Surrogate-model predictions

- monoclinic HfO2 (P21/c), first-neighbour pair formed by Ba occupying one Hf site and Se on the O sublattice: surrogate HSE06 (remark: shallow levels aren't counted) energy of the +4/+2 transition above the valence band top 1.37 eV
- zircon-type HfSiO4, Zr on Hf's site next to Zr on Si's site: ML-HSE06 fixed-charge binding energy for Zr_Hf(-1) + Zr_Si(-1) → Zr_Hf–Zr_Si(-2) 0.38 eV
- monoclinic ZrO2, Nb on Zr's site next to W on Zr's site: ML-HSE06 binding energy (positive if they attract) (Nb_Zr(0) + W_Zr(0) → Nb_Zr–W_Zr(0)) 0.09 eV
- tetragonal SrTiO3 (I4/mcm), tin at a strontium site paired with a zinc atom occupying a titanium site: ML-predicted HSE06 stabilization energy of the pair in Sn_Sr(+2) + Zn_Ti(0) → Sn_Sr–Zn_Ti(+2) 0.31 eV
- zinc-blende ZnSe (F-43m), first-neighbour pair formed by Be occupying one Zn site and Si at a site normally held by Se: surrogate HSE06 (remark: shallow levels aren't counted) -1/-2 thermodynamic level (from VBM) 1.62 eV
- cubic diamond (C), boron replacing a carbon atom next to bismuth replacing a carbon atom: estimated HSE06 binding energy (positive if they attract) (between neutral defects) 4.99 eV
- WS2 (P63/mmc), Ca migration by the interstitial mechanism, bulk 2H, charge +2: estimated r2SCAN activation energy for migration 1.28 eV
- bulk hexagonal BN, 1NN complex of the Ag_B substitutional defect with C occupying one B site: ML-estimated HSE06 binding energy (positive if they attract) (between neutral defects) 3.85 eV